Surrogate-model predictions

formula; symmetry; case; functional; binding energy, neutral complex from neutral partners [eV]
h-BN; P63/mmc; Ti at a site normally held by B next to the Mn-on-B substitution; ML-HSE06; 1.52